Output of a DFT surrogate for real and hypothetical materials:

When Pt$_{2}$MgYSi$_{2}$ (P$\bar{3}$m1) is calculated with ML-DFT-r2SCAN, the bulk modulus is 124 GPa. When ZnPtHo (Pnma) is calculated with ML-DFT-PBEsol, the cell volume per atom is 18 Å3/atom. We ran ML-DFT-r2SCAN on RbP (Pnma) and found that its E is 24 GPa. We ran ML-DFT-r2SCAN on RbK3(SeO4)2 (P-3m1) and found that its electron density-of-states effective mass is 0.6 m_e. When RhCu$_{2}$O$_{2}$F (Pnma) is calculated with ML-DFT-r2SCAN, the atomisation energy per atom is 4.2 eV per atom. When F-43m GaAs(110) on R-3m KLuS2(10-14) is calculated with ML-r²SCAN+rVV10 with HSE06 band edges, the conduction band step from KLuS$_{2}$ to GaAs is -0.7 eV. When ZnBi$_{2}$F$_{8}$ (C2/m) is calculated with ML-DFT-r2SCAN, the non-SOC r2SCAN band gap is 5.0 eV. When Ga$_{3}$YbBa$_{3}$ (P6$_{3}$/mmc) is calculated with ML-DFT-r2SCAN, the RMS Fermi velocity is 2.0 ×10⁵ m/s. We ran ML-DFT-r2SCAN on MgZr$_{2}$Cd (Pnma) and found that its interband ε$_{2}$ at 0.5 eV is 67. We ran ML-r²SCAN shifted to the HSE06 gap with spin–orbit coupling on Rh3SbS6 (P21/m) and found that its zero-frequency electronic refractive index is 3.9. We ran ML-DFT-r2SCAN on Bi$_{2}$AlLi$_{3}$ (Ibam) (calculated at 300 K) and found that its κ$_{L}$ along c is 1.9 W/m·K. We ran ML-DFT-r2SCAN on BiAg$_{3}$Mg$_{2}$Sb$_{3}$ClO$_{10}$ (R$\bar{3}$c) and found that its m$_{e}$* (∥ ab) is 0.6 m_e.